Machine-learned estimates follow: all values approximate what the named method would give, and none is a calculation or measurement. Some random noise has been added.

For the complex binding energy for neutral defects (energy cost of separating the pair) of Na(Cd)-Be(Cd) in zinc blende cadmium telluride, ML-predicted HSE06 hybrid DFT yields 0.6 eV.
Note on a Se–Si defect pair (SeN–SiGa) in wurtzite GaN (P63mc): association energy (neutral pair from neutral constituents, isolated defects minus complex) with ML-predicted HSE06 hybrid DFT is 0.8 eV.
ML-predicted HSE06 hybrid DFT binding energy for neutral defects (energy released on pairing) for Na_i–Hf_i in ceria (CeO2) (Fm-3m): about 0.9 eV.
We consider Br on O's site next to interstitial Ni in Cu2O (Pn-3m), for which the ML-predicted HSE06 hybrid DFT pairing energy for neutral pair from neutral constituents (positive = bound) is about 0.9 eV.
Note on a vacancy–Co defect pair (Vac_O–Coᵢ) in HfO₂ (Pca2₁, #29): binding energy (positive if they attract) (between neutral defects) with ML-predicted HSE06 hybrid DFT is about 1.8 eV.
ML-predicted HSE06 hybrid DFT puts the defect-pair binding energy (all species neutral, positive for attraction) for the nearest-neighbour configuration of an extra Au atom on the monolayer and an added Pd atom on top of the layer in single-layer MoTe2 at 2.2 eV.
The value we adopt for the ML-predicted HSE06 hybrid DFT complex binding energy (isolated defects minus complex) for neutral pair from neutral constituents of chlorine incorporated on the oxygen sublattice neighboring sulfur incorporated on the oxygen sublattice in beta-gallium oxide (C2/m) is about -1.0 eV.
For the association energy (neutral defects, positive = bound) of a defect pair of a substitutional Mg impurity at the Cu site and a substitutional Si impurity at the Cu site in red copper oxide (Pn3̄m), ML-predicted HSE06 hybrid DFT yields about 1.6 eV.
ML-predicted HSE06 hybrid DFT puts the binding energy Eb (neutral defects, isolated defects minus complex) for the W_B–H_N pair in boron nitride (BN) (F-43m) at 2.82 eV.
In the ML-predicted HSE06 hybrid DFT description of one In atom in place of a host Te atom in the first coordination shell of Zr on the Te sublattice in single-layer MoTe2, the neutral binding energy (referenced to the two isolated neutral defects, positive if pairing is favoured) is 1.1 eV.
